Estimates, from a fitted model

compound | ML-estimated indentation hardness [GPa]
Co0.69Cr1.31MnGe: 6.4
Ru2Ge9: 5.6
Ti0.85V0.15C: 32
MnGeAu2: 1.8
TaLa3O7: 7.1
Zr4Fe2Si2SnC2: 8
C3V5 (space group I4/mcm): 19
Hf3CO2 (space group Fm-3m): 19
Al4Ti2SiGeC5: 9
PbSbNaSe3: 0.69
Eu2S3: 2.9
Hf0.33Ti0.67C: 27
FeCr4Mn6: 7.0
Li2.16Ni2Sn0.84: 3.4
CuIr3: 2.8
ON0.38Br1.62: 0.58